* AsLi₃Se₄ (space group I4̄2m), (001) surface plane: ML-r2SCAN+rVV10 surface energy 0.41 J/m2
* amorphous Ni₆₀Al₄₀: ML-r2SCAN meta-GGA (remark: a learned potential made the glass) formation energy -0.41 eV/atom
* amorphous 86.4SiO₂·9.1P₂O₅·4.5Ta₂O₅: ML-r2SCAN+rVV10 (remark: a learned potential made the glass) density 2.67 g/cm³
* LaLiS2 (space group Pbcm), (010) surface: ML-r2SCAN meta-GGA ionization energy 5.70 eV
* NiS₃Si (space group C2/m): ML-r2SCAN and r2SCAN+rVV10 electronic permittivity 6.14
* Ge/SiGe (Ge content 18.75%), (001) orientation, at the in-plane lattice constant of Si: ML-HSE06 with spin–orbit coupling (remark: this method failed a lab check) hole barrier from the first layer into the second 0.87 eV
* CaBe2Ge2-type Ge₂LaPt₂, (201) surface plane: ML-r2SCAN meta-GGA work function 3.82 eV
* AsO₁₂Sc₃Te₃ (space group R3c): ML-r2SCAN and r2SCAN+rVV10 electronic permittivity 4.18
* monoclinic HfS₃(001)/orthorhombic BiInO₃(100) interface: ML-r2SCAN+rVV10 (remark: this method failed a lab check) work of separation 0.32 J/m²
* stronalsite (Al₄Na₂O₁₆Si₄Sr): ML-r2SCAN, quasi-harmonic to first order mean linear thermal expansion at 300 K by r2SCAN 5.2 10⁻⁶/K
* GaMnNb₂O₁₂Y₄ (space group P2₁/c): ML-HSE06 hybrid DFT estimated band gap 1.60 eV
* MgNiSi (space group I4/mmm), (114) surface plane: ML-r2SCAN meta-GGA surface energy 1.27 J/m2
* B₅C₃₆N₅ (space group Cm): ML-r2SCAN meta-GGA phonon-limited resistivity at 300 K 9.5 μΩ cm
* film of Sc₃Bi on ZrO₂: ML-r2SCAN meta-GGA (remark: a learned potential made the glass; this method failed a lab check) effective work function 3.55 eV
* Ga₂AsP/Be₂Y₂O₅ interface: ML-r2SCAN with hybrid band edges (remark: a learned potential made the glass; this method failed a lab check) electron barrier 1.97 eV
* AlNOZn (space group Pmc2₁): ML-r2SCAN meta-GGA mean lattice thermal conductivity with one isotope of each element at 300 K by the Boltzmann equation in r2SCAN 28.4 W/(m K)
* Ca3Ge2As4 (space group P21/c), Se on As's site, in the growth that favours it most: ML-r2SCAN with HSE06 band edges (remark: further charges may be stable) formation energy with Fermi level in mid gap 0.80 eV
* NiPt₃Y₄ (space group Pmm2): ML-r2SCAN meta-GGA shear modulus 31.6 GPa
* Ni₃Ge on top of H-terminated diamond(111): ML-r2SCAN with HSE06 band edges (remark: this method failed a lab check) electron barrier 4.79 eV
* N₃Nb₃₂ (space group P2/m): ML-r2SCAN meta-GGA estimated band gap 0.00 eV
* SeSi (space group Cmc2₁), H in an interstitial position (Hᵢ): an ML model of the study of a defect (r2SCAN+rVV10, against HSE06's band edges) (remark: further charges may be stable) defect's formation energy in mid-gap, under the growth that favours it 1.54 eV
* 1L α-In₂Se₃ (tetrahedral In down) contacted by Al(110): ML-r2SCAN+rVV10 with HSE06 band edges (remark: this method failed a lab check) electron barrier 0.15 eV
* ordered W₀.₅Mo₁.₅N₃ (space group P2₁/m), (101̄) surface plane: an ML model of the study of adsorption in HSE06+D4 (starting from r2SCAN's structures) adsorption energy of H by HSE06+D4 -1.22 eV
* Mg₈Ni₂Pb₃Pd₁₆Pt₉ (space group Fmmm): ML-r2SCAN meta-GGA shear modulus 51 GPa